# Machine-learning estimates (not first-principles results)

With ML-r2SCAN, we obtain for tetragonal Ca8P5Cl in I-4, No. 82 (remark: without LO-TO splitting) a highest zone-center phonon of 299 cm⁻¹.
Calculations on the (100) surface plane of cubic LiMgIrH6 in P-43m, No. 215 with ML-r2SCAN yield a surface energy of 0.5 J/m².
With ML-r2SCAN, we obtain for a-Si0.79Y0.21O1.895 (remark: a learned potential made the glass) a formation energy of -3.1 eV/atom.
With ML-r2SCAN+rVV10 with HSE06 band edges, we obtain for cadmium tin phosphide (101) deposited on orthorhombic perovskite barium titanate (100) a valence offset (film less substrate) of 2.5 eV.
With ML-r2SCAN, we obtain for Gd8AgGa7O24 in Pnnm a formation energy of -2.8 eV per atom.
Calculations on the (001) surface plane of orthorhombic Ca4Cr3SO16 in Pnma, No. 62 (from the bulk band edges) with ML-r2SCAN yield an ionization energy of 7.8 eV.
Calculations on the (010) surface of FeP3O9 in Cc (from the bulk band edges) with ML-HSE06 yield an ionization energy of 10.5 eV.
Calculations on the barium hexafluorotitanate (01-12)/calcium sulfate (100) interface with ML-r2SCAN+rVV10 (remark: this method failed a lab check) yield a work of separation of 0.6 J/m².
With ML-r2SCAN with HSE06 band edges, we obtain for N on O's site in CaC2O4 in Pmna (in the growth that favours it most) (remark: further charges may be stable) a formation energy with Fermi level in mid gap of 3.2 eV.
Calculations on the (112) surface of Pd5AgCo in P4/mmm with ML-r2SCAN yield a work function of 4.9 eV.
With ML-r2SCAN, we obtain for Pd in W at 450 K a free energy of segregation to grain boundaries of -1.5 eV.
Calculations on silver zinc tin sulfide (103) deposited on bismuth oxyselenide (112) with ML-r2SCAN+rVV10 with HSE06 band edges yield a valence offset (film less substrate) of 0.3 eV.